Output of a DFT surrogate.

At the ML-r²SCAN+rVV10 level, a-Sb13Ge13Se74 (remark: a learned potential made the glass) shows a Young's modulus E of 15.1 GPa.
According to ML-r2SCAN meta-GGA, a-Si0.39Sr0.37Y0.24O0.755N0.503 (remark: a learned potential made the glass) has a formation energy per atom of -2.47 eV per atom.
According to ML-r²SCAN+rVV10 with HSE06 band edges, monolayer PtS2 on Ru(0001) (remark: this method failed a lab check) has an electron injection barrier of 1.26 eV.
According to ML-r²SCAN+rVV10, C16H18O2 (C2/c, monoclinic) has an incompressibility of 12.7 GPa.
At the ML-r²SCAN+rVV10 with HSE06 band edges level, orthorhombic Na2PtO2 (010) on top of tetragonal Ba4As2O (001) shows a VBM of Na2PtO2 relative to Ba4As2O of -1.22 eV.
According to ML-r2SCAN meta-GGA, the (130) surface plane of Cd2PdY (Cmcm, orthorhombic) has a work function of 3.78 eV.
According to ML-r2SCAN meta-GGA, AlMgCaCsS4 (Pc, monoclinic) has a static dielectric constant ε0 of 8.2.
According to ML-r2SCAN meta-GGA, WCr2V8C10 (Pnma, orthorhombic) has an incompressibility of 301 GPa.